Estimated by a model fitted to DFT

Crystal  Symmetry  Case  Theory  Remark  Result
HfSiO₄  I4₁/amd  Ta–Ge defect pair (Ta_Hf–Ge_Hf)  ML-estimated HSE  shallow levels aren't counted  ε(2−/3−) − Ev 6.34 eV
theta-Al₂O₃  -  Fe–Ca defect pair (Feᵢ–Ca_Al)  ML-estimated HSE  shallow levels aren't counted  ε(3+/2+) − Ev 0.12 eV
C  Fd3̄m  Zn–Se defect pair (Zn_C–Se_C)  estimated HSE  shallow levels aren't counted  ε(+/0) − Ev 1.44 eV
rhombohedral LaAlO₃  R3̄c  Re–F defect pair (Re_Al–F_O)  ML-predicted HSE  shallow levels aren't counted  ε(5+/4+) − Ev 1.73 eV
CaF₂  Fm3̄m  N–Ga defect pair (Nᵢ–Ga_Ca)  ML-predicted HSE  shallow levels aren't counted  ε(4+/3+) − Ev 0.74 eV
zinc blende SiGe  -  H–Fe defect pair (Hᵢ–Fe_Ge), atomically ordered alloy  ML-HSE  shallow levels aren't counted  ε(0/−) − Ev 0.56 eV
GaSb  -  vacancy–Fe defect pair (V_Sb–Fe_Ga)  ML-predicted HSE  shallow levels aren't counted  ε(0/2−) − Ev 0.52 eV
cuprite Cu₂O  -  As–As defect pair (As_Cu–As_Cu)  ML-predicted HSE  shallow levels aren't counted  ε(2+/+) − Ev 0.88 eV
4H-SiC  -  N–Sc defect pair (Nᵢ–Sc_Si)  surrogate HSE  shallow levels aren't counted  ε(2+/+) − Ev 0.12 eV
MgO  -  F–vacancy defect pair (Fᵢ–V_O)  ML-HSE  shallow levels aren't counted  ε(0/−) − Ev 4.61 eV
HfZrO₄  Pc  Mn–W defect pair (Mnᵢ–W_Hf), atomically ordered alloy  ML-predicted HSE  shallow levels aren't counted  ε(3+/2+) − Ev 2.9 eV
monoclinic ZrO2  P21/c  Ba on Zr's site next to F on O's site  estimated HSE  shallow levels aren't counted  ε(2+/+) − Ev 0.51 eV